Machine-learning estimates, not calculations

Formula; Functional; Remark; Result
I4/mmm Y2BiO2(001) on P-6m2 NbN(10-10); surrogate r2SCAN+rVV10; -; work per unit area to separate the interface into two free surfaces 2.87 J m-2
Pnma Ni2Ge (001) on top of Pbca HfO2 (010); surrogate r2SCAN+rVV10; this method failed a lab check: work of separation; work per unit area to separate the interface into two free surfaces 1.41 J m-2
B-terminated NbB2 (0001) (aluminium diboride type)/Cr (110) interface; surrogate r2SCAN+rVV10; this method has passed no lab check, and failed one on pairs that react; reversible work per unit area to separate the interface into two free surfaces 4.87 J m-2
P2_13 PdGa (111) on top of R-3m Pt3Te4 (0001); surrogate r2SCAN+rVV10; -; work per unit area to separate the interface into two free surfaces 1.65 J m-2